Note: every value here is a machine-learned estimate of the named method's result; none was calculated or measured. Some random noise has been added.

The entry for the complex formed by substitutional zirconium on the strontium site and palladium in an interstitial position in tetragonal O₃SrTi records the surrogate HSE association energy for neutral pair from neutral constituents (> 0 is attractive) as about 1.7 eV.
Modelling the Bi-La pair (Bi_Zn–La_Zn) in cubic zinc telluride with surrogate HSE, one finds that the association energy (neutral pair from neutral constituents, isolated defects minus complex) is 0.3 eV.
Q: What is the surrogate HSE pairing energy (positive if bound) for neutral defects for Mo on Al's site next to interstitial Co in α-Al2O3 (R-3c)? A: 2.11 eV.
The pairing energy (neutral defects, > 0 is attractive) for O_i-Cu_W in tungstenite (WS2) (P63/mmc), according to surrogate HSE, is about 0.7 eV.
Question: For the complex formed by indium replacing strontium and the sulfur interstitial (In_Sr–S_i) in tetragonal strontium titanate (I4/mcm), what is the binding energy Eb for neutral pair from neutral constituents (positive means attraction) in surrogate HSE? Answer: about 4.3 eV.
What does surrogate HSE give for the pair binding energy (> 0 is attractive) for neutral pair from neutral constituents of Se on P's site next to interstitial Ta in zinc-blende InP (F-43m)? -0.3 eV.
The surrogate HSE data give the pair binding energy (positive means attraction) for neutral defects for Cl on O's site next to interstitial Zn in cubic Sc2O3 (Ia-3) as about -0.8 eV.
With exchange and correlation described by surrogate HSE, the binding energy (positive if they attract) (between neutral defects) for the Cd_{Zr}-S_{i} complex in monoclinic ZrO2 (P21/c) is 2.9 eV.
Result for a pair made of rhenium on the molybdenum site and an aluminum interstitial defect in 2H-MoS$_{2}$, surrogate HSE level, pair binding energy for neutral defects (isolated defects minus complex): 1.2 eV.
